# Predictions of a model fitted to DFT for possibly hypothetical materials (not first-principles results)

We ran ML-r2SCAN on an Er₂PtSn₂(001) slab in P4/mbm, tetragonal and found that its ΔE_ads(NH₃) at the r²SCAN level is -1.2 eV.

We ran ML-r²SCAN+rVV10 on Al and Sb on each other's sites in AlSb (charge: 0) and found that its close anti-site pair energy is 2.8 eV.

We ran ML-r²SCAN with HSE06 band edges on YIr₂ in contact with AlGaN₂ (0001) (remark: this method failed a lab check) and found that its n-type Schottky barrier is 1.5 eV.

We ran an ML model of a learned potential on amorphous GeYON (29.5 at.% Ge, 5.2 at.% Y, 62 at.% O and 3.3 at.% N) and found that its mass density ρm is 3.7 g/cm^3.

We ran ML-r2SCAN on Ca3Mn4V3O13 in P1 and found that its static dielectric constant κ is 23.

We ran ML-r2SCAN on aluminum in gold at 600 K and found that its ΔG_seg (bulk → GB) is -0.3 eV.

When the amorphous ZrO₂/Ti₃In interface is calculated with ML-r2SCAN (remark: a learned potential made the glass; this method failed a lab check), the effective work function is 3.8 eV.

When LaHfTa₃O₁₁ in C2, monoclinic is calculated with ML-GW (G0W0 from HSE06), the predicted band gap Eg is 5.9 eV.